At the ML-r2SCAN level, amorphous Ca18Co67Zr15 (remark: a learned potential made the glass) shows a formation energy per atom of 0.08 eV/atom.